Output of a DFT surrogate

## Au2La in Fd-3m
ML-r²SCAN results
volume-normalized absorption cross section of a small nanosphere in water (400–700 nm): 25 μm²/μm³

## Ca7Ge10 in R-3m
ML-r²SCAN results
volume-normalized absorption cross section of a small nanosphere in water (400–700 nm): 11 μm²/μm³

## VGaTaMn in F-43m
ML-r²SCAN results
volume-normalized absorption cross section of a small nanosphere in water (400–700 nm): 9.0 μm²/μm³

## La6BiP2S3 in C2/m
ML-r2SCAN+rVV10 results
volume-normalized absorption cross section of a small nanosphere in water (400–700 nm): 11 μm²/μm³